Estimated by a model fitted to DFT

P63/mmc Be(10-10) on P6/mmm YB2(11-20) was studied in estimated r2SCAN+rVV10, where its interfacial work of separation equals 2.73 J m⁻².

Within estimated r2SCAN+rVV10, Au (001) on O-terminated delafossite-type PdCoO2 (0001) (remark: this method has passed no lab check, and failed one on pairs that react) is found to have an interfacial work of separation of 1.95 J m⁻².

Within estimated r2SCAN+rVV10, V3B2 (110) on top of Ca3SnO (110) (remark: this method failed a lab check: work of separation) is found to have an interfacial work of separation of 2 J m⁻².

V2C (010) on top of SrIn2O4 (001) was studied in estimated r2SCAN+rVV10 (remark: this method failed a lab check: work of separation), where its interfacial work of separation equals 2.6 J m⁻².

hexagonal C (0001) on top of YAg (110) was studied in estimated r2SCAN+rVV10, where its interfacial work of separation equals 0.81 J m⁻².

BaAg2 (011) on top of tetragonal YSi2 (101) was studied in estimated r2SCAN+rVV10, where its interfacial work of separation equals 1.3 J m⁻².

Within estimated r2SCAN+rVV10, CoSi2 (110) on top of ZrMo2 (110) is found to have an interfacial work of separation of 4.95 J m⁻².

Within estimated r2SCAN+rVV10, Ge (110) on top of tetragonal BaTiO3 (110) is found to have an interfacial work of separation of 1.25 J m⁻².

Within estimated r2SCAN+rVV10, MgV2O6 (10-1) on top of SrAu2O4 (110) is found to have an interfacial work of separation of 1.01 J m⁻².

Within estimated r2SCAN+rVV10, Zr(0001) on BaO(110) (rock salt structure) (remark: this method failed a lab check: a work of adhesion's change between two substrates) is found to have an interfacial work of separation of 2.18 J m⁻².

Within estimated r2SCAN+rVV10, NdPt2 (100) on top of cubic ZnS (110) (remark: this method failed a lab check: work of separation) is found to have an interfacial work of separation of 1.69 J m⁻².

Cmcm YGe3(021) on P-3m1 MgO2H2(0001) was studied in estimated r2SCAN+rVV10 (remark: this method failed a lab check: work of separation), where its interfacial work of separation equals 0.38 J m⁻².

Ni3S2 (10-11) on top of BaNbO3 (100) was studied in estimated r2SCAN+rVV10, where its interfacial work of separation equals 1.87 J m⁻².

Cs (100) on top of YH2 (111) was studied in estimated r2SCAN+rVV10, where its interfacial work of separation equals 0.31 J m⁻².

Fe2B (001) on top of MoP (10-10) was studied in estimated r2SCAN+rVV10, where its interfacial work of separation equals 4.82 J m⁻².

Within estimated r2SCAN+rVV10, cubic HfO2 (111) on top of CrGeTe3 (0001) is found to have an interfacial work of separation of 0.28 J m⁻².